Properties predicted by machine learning (not calculations)

Calculations on Au5Bi8Pd2Sn2 (I4/mmm) with ML-r²SCAN+rVV10 yield a formation enthalpy of -0.06 eV per atom. With ML-DFT-r2SCAN, we obtain for Ca2O4Pt (P4122) a formation enthalpy of -2.17 eV per atom.